orthorhombic AgLaAs2 [Fmm2] by ML-r²SCAN (remark: without LO-TO splitting) → highest zone-center phonon frequency 205 cm-1
cubic YAs [Fm-3m], interstitial hydrogen by ML-HSE (remark: further charges may be stable) → transition level above valence band (+1/0) 0.27 eV
monoclinic CeCs2AsPS7 [Cc] by ML-r2SCAN+rVV10 → mean electron effective mass 41 m_e
tetragonal GaInN2 [I-42d], magnesium atom occupying an indium lattice site by ML-DD-RSH-CAM (remark: further charges may be stable) → transition level above valence band (0/-1) 0.15 eV
a-GeO2–Sc2O3–Al2O3–MgO (62.5 mol% GeO2, 18.7 mol% Sc2O3, 6.2 mol% Al2O3, 12.5 mol% MgO) by ML-r²SCAN (remark: a learned potential made the glass) → estimated gap with tail states 3.79 eV
VS [P63/m] by ML-r²SCAN → formation energy -1.16 eV/atom
In0.125Ga0.875As/Al0.5625Ga0.4375As0.4375Sb0.5625 on InP(001) by ML-HSE06 + spin-orbit coupling (remark: this method failed a lab check) → hole barrier from the first layer into the second -0.07 eV
tetragonal WSr2O5 [P4mm] by ML-r²SCAN → electronic permittivity 3.45
hexagonal PbCuLa3Se7 [P63] by ML-r2SCAN+rVV10 → hole mass 1.27 m_e
a-As7Se93 (at.%) by ML-r2SCAN+D3 (remark: a learned potential made the glass) → estimated gap without tail states 1.64 eV
LaSc2 [R-3m], (10-14) surface by ML-r²SCAN → work function 3.11 eV
WGe [Pm-3m], W and Ge on each other's sites, charge: 0 by ML-r²SCAN → energy to exchange two nearby atoms 1.91 eV
AgNbTeO6 [Cc] by ML-r2SCAN and HSE06 → electronic permittivity 4.20
orthorhombic Pt2PdNiO6 [Cmmm] by ML-r2SCAN+U → hole mass 1.42 m_e
triclinic Ge3Si13 [P1], yttrium atom occupying a silicon lattice site by an ML model of the study of a defect (r2SCAN, against HSE06's band edges) (remark: further charges may be stable) → defect's formation energy in mid-gap, under the growth that favours it 3.59 eV
monoclinic V5TaMg2SiO16 [P21/m] by ML-r2SCAN+U → bulk modulus 145 GPa
(010) orthorhombic SnZn2SiN4 surface [Pmn21] by ML-r2SCAN+rVV10 → ionization energy 5.47 eV
a-TiO2–Sc2O3 (68.4 mol% TiO2, 31.6 mol% Sc2O3) by ML-r2SCAN with HSE06's shift (remark: a learned potential made the glass; this method failed a lab check) → estimated Tauc gap 4.27 eV
(10-17) rhombohedral Al3LiK2F12 surface [R-3m] by ML-r²SCAN → ionization energy 8.56 eV
cubic Au(111)/tetragonal Cu2ZnGeSe4(103) by ML-r2SCAN+rVV10 (remark: this method failed a lab check) → work of separation 1.12 J/m²
tetragonal GaRu5Mg2P2 [P4/mbm] by ML-r²SCAN → bulk modulus 196 GPa
trigonal W3Cu10In2Mg3Na12O26 [P312] by ML-r2SCAN, quasi-harmonic to first order → mean linear thermal expansion at 300 K by r2SCAN 10.4 10⁻⁶/K
monoclinic BiMn2I [C2/m], temperature: 300 by ML-r2SCAN+rVV10 → mean lattice thermal conductivity with one isotope of each element at 300 K by the Boltzmann equation in r2SCAN 0.99 W/(m K)
La0.5Bi0.5LuO3/La0.5Bi0.5Al0.25In0.75O3 on La0.5Y0.5Al0.25Lu0.75O3(001) by an ML model of a dielectric-dependent hybrid + spin-orbit coupling (remark: this method failed a lab check) → hole barrier from the first layer into the second 0.25 eV
(100) monoclinic AlCa2GeN surface [P21/m] by ML-r²SCAN → surface energy 0.78 J/m2
amorphous Ge20Sb5S71Te4 by ML-r2SCAN+D3 (remark: a learned potential made the glass) → formation energy -0.15 eV/atom
C18H12CrN3O2 [P-1], N on O's site by ML-r2SCAN with HSE06 band edges (remark: further charges may be stable) → transition level above valence band (0/-1) 1.97 eV
triclinic YAlCu2Te4 [P-1] by ML-r²SCAN → electronic permittivity by r2SCAN 9.7
(100) tetragonal Cu2BaLiTe4 surface [I4mm] by ML-r2SCAN+rVV10 → work function 4.48 eV
trigonal Li2SO3 [P-3] by ML-HSE → electronic permittivity 2.38
orthorhombic MoW3Ta2O17 [Pbca] by ML-r²SCAN → shear modulus 41.1 GPa
monoclinic ThCu2RaS4 [C2/m] by ML-r²SCAN → estimated band gap 1.29 eV